Estimates for ideal, clean interfaces

compound & method & remark & work of separation [J/m²] \\
\hline
Im-3m W(100) on P4/mmm TiAl(001) & ML-predicted r2SCAN+rVV10 & - & 5.55 \\
Pm-3m PaIr3(111) on Pm-3m FeNi3(111) & ML-predicted r2SCAN+rVV10 & - & 4.3 \\
Pm-3m HoTl(100) on Im-3m K(100) & ML-predicted r2SCAN+rVV10 & - & 1.01 \\
P63/mmc WB2(0001) on P63/mmc Ta2AlC(0001) & ML-predicted r2SCAN+rVV10 & - & 6.82 \\
sodium telluride (110) covered by palladium monotelluride (0001) & ML-predicted r2SCAN+rVV10 & this method failed a lab check: work of separation & 0.8 \\
P63mc BeO(10-10) on R-3m TlBiS2(10-14) & ML-predicted r2SCAN+rVV10 & - & 0.81 \\
lead sulfide (110) covered by YPt3 (100) & ML-predicted r2SCAN+rVV10 & this method failed a lab check: work of separation & 1.84 \\
sodium peroxide (10-10) covered by Ta2Se3 (10-1) & ML-predicted r2SCAN+rVV10 & this method failed a lab check: work of separation & 0.78 \\